Machine-learning estimates, not calculations

| Crystal | Functional | Work of separation [J/m²] |
|---|---|---|
| I4/mcm CuAl2(110) on R-3m Bi4Se3(0001) | estimated r²SCAN+rVV10 | 0.71 |
| CsHgF3 (100) [Pm-3m] with a Ca4As2O (001) [I4/mmm] overlayer | estimated r²SCAN+rVV10 | 2.57 |